Predictions of a model fitted to DFT for materials that may not exist:

We ran ML-r²SCAN on the (010) surface of Cu2VO3(AsO4) [Cm] (from the bulk band edges) and found that its ionization energy is 7.45 eV.

We ran ML-r²SCAN on a (011)-oriented surface of MgB2S4 [Cccm, No. 66] (from the bulk band edges) and found that its ionization energy is 6.50 eV.

We ran ML-HSE on the (102) surface of BaAgSF [P4/nmm] (from the bulk band edges) and found that its ionization energy is 4.67 eV.

When a (11-20)-oriented surface of In4CdAs4Se [R3m, No. 160] (from the bulk band edges) is calculated with ML-r2SCAN+rVV10, the ionization energy is 5.12 eV.

We ran ML-HSE on a (010)-oriented surface of PdNi2O4 [Cmmm, No. 65] (from the bulk band edges) and found that its ionization energy is 7.10 eV.

We ran ML-r²SCAN on the (11-1) surface of Rb3Tb4CdC2N5O9 [P21] (from the bulk band edges) (remark: 4f levels left out) and found that its ionization energy is 4.43 eV.

We ran ML-r2SCAN+U on a (01-11)-oriented surface of CrGaCo2O4 [P-3m1, No. 164] (from the bulk band edges) and found that its ionization energy is 4.55 eV.

We ran ML-r²SCAN on the (100) surface of NdCoO3 [Pnma] (from the bulk band edges) (remark: 4f levels left out) and found that its ionization energy is 6.10 eV.

When the (01-12) surface of BaSnO3 [R-3m] (from the bulk band edges) is calculated with ML-r²SCAN, the ionization energy is 5.00 eV.

We ran ML-HSE on the (10-1) surface of Ba2TiW2S12 [Pc] (from the bulk band edges) and found that its ionization energy is 5.48 eV.

When a (10-10)-oriented surface of Ca3Si4 [P63/m, No. 176] (from the bulk band edges) is calculated with ML-HSE, the ionization energy is 3.41 eV.

When the (110) surface of Pb2O(SeO4) [C2/m] (from the bulk band edges) is calculated with ML-HSE, the ionization energy is 6.35 eV.

When a (0001)-oriented surface of Fe4KCs2Cl6F9 [P63/mmc, No. 194] (from the bulk band edges) is calculated with ML-HSE, the ionization energy is 7.69 eV.

We ran ML-r2SCAN+rVV10 on the (010) surface of Ba3LaCuAs4 [Pc] (from the bulk band edges) and found that its ionization energy is 3.10 eV.

We ran ML-r²SCAN on a (001)-oriented surface of Lu2BaO4 [Pnma, No. 62] (from the bulk band edges) and found that its ionization energy is 4.94 eV.

When a (210)-oriented surface of Ga2ScN3 [Cmc21, No. 36] (from the bulk band edges) is calculated with ML-HSE, the ionization energy is 5.62 eV.

When a (013)-oriented surface of strontium peroxide (SrO2) [Pnma, No. 62] (from the bulk band edges) is calculated with ML-r²SCAN, the ionization energy is 3.80 eV.

When a (11-24)-oriented surface of Ta3LaO6 [P6322, No. 182] (from the bulk band edges) is calculated with ML-HSE, the ionization energy is 4.05 eV.

When the (116) surface of CuTi2AsO2 [I-4m2] (from the bulk band edges) is calculated with ML-r2SCAN+rVV10, the ionization energy is 4.32 eV.

When the (010) surface of Cr2Ti2O7 [Pc] (from the bulk band edges) is calculated with ML-r2SCAN+U, the ionization energy is 6.42 eV.

When a (010)-oriented surface of MgB12Te2 [Imma, No. 74] (from the bulk band edges) is calculated with ML-r²SCAN, the ionization energy is 5.14 eV.

When a (102)-oriented surface of CdRbCl2F [P4/mmm, No. 123] (from the bulk band edges) is calculated with ML-HSE, the ionization energy is 8.07 eV.

We ran ML-r²SCAN on a (010)-oriented surface of Sn7Zr3O20 [Cmmm, No. 65] (from the bulk band edges) and found that its ionization energy is 7.99 eV.

When a (201)-oriented surface of TiY3O6 [Cmmm, No. 65] (from the bulk band edges) is calculated with ML-r²SCAN, the ionization energy is 3.10 eV.